Machine-learning estimates, not calculations

hexagonal AlN (11-20) on an orthorhombic BiTaO4 (010) substrate | estimated r2SCAN+rVV10 | separation work 1.79 J m⁻²
cubic Ca3BiN (110) on a trigonal SiO2 (10-11) substrate | estimated r2SCAN+rVV10 | separation work 2.25 J m⁻²
In (101)/Y2Si2O7 (110) (thortveitite structure) | estimated r2SCAN+rVV10 (remark: this method failed a lab check: a work of adhesion's change between two substrates) | ideal work of separation (W_sep) 0.53 J m⁻²
cubic CaO (100) on a trigonal GeO2 (01-11) substrate | estimated r2SCAN+rVV10 | separation work 1.29 J m⁻²
Cmcm Nb2B3(010) on Fm-3m MnS(100) | estimated r2SCAN+rVV10 (remark: this method failed a lab check: work of separation) | separation work 2.1 J m⁻²
tetragonal CuInS2 (110) on a tetragonal TlInSe2 (110) substrate | estimated r2SCAN+rVV10 | separation work 0.92 J m⁻²
orthorhombic ThSe2 (101) on a monoclinic SrBiO3 (010) substrate | estimated r2SCAN+rVV10 | separation work 1.2 J m⁻²
D8m W5Si3 (100) on a trigonal BaMg2Bi2 (10-11) substrate | estimated r2SCAN+rVV10 (remark: this method failed a lab check: work of separation) | separation work 1.42 J m⁻²
cubic NiAl (110) on a tetragonal WSi2 (101) substrate | estimated r2SCAN+rVV10 | separation work 3.54 J m⁻²
hexagonal Ru7B3 (10-10) on a cubic Laves phase MgCu2 (100) substrate | estimated r2SCAN+rVV10 | separation work 3.74 J m⁻²
Ibam SiSe2(010) on Fm-3m SrO(100) | estimated r2SCAN+rVV10 | separation work 0.25 J m⁻²
Cmc21 Si2N2O(100) on P4/nmm NdSF(001) | estimated r2SCAN+rVV10 | separation work 1.79 J m⁻²
Pnma LaLuO3(100) on C2/m SrBi2O4(100) | estimated r2SCAN+rVV10 | separation work 0.76 J m⁻²
hexagonal MoP (10-10) on a tetragonal Fe2B (101) substrate | estimated r2SCAN+rVV10 | separation work 3.56 J m⁻²
Au(001) on SiO2(100) (rutile structure) | estimated r2SCAN+rVV10 (remark: this method failed a lab check: a work of adhesion's change between two substrates) | ideal work of separation (W_sep) 0.4 J m⁻²
V (110)/RuB2 (110) (ruthenium diboride structure) | estimated r2SCAN+rVV10 (remark: this method has passed no lab check, and failed one on pairs that react) | ideal work of separation (W_sep) 5.43 J m⁻²